Machine-learning estimates, not calculations

silicon, Bi_Si-Na_i complex / estimated HSE06 / complex binding energy, Bi_Si(0) + Na_i(+1) → Bi_Si–Na_i(+1): -0.02 eV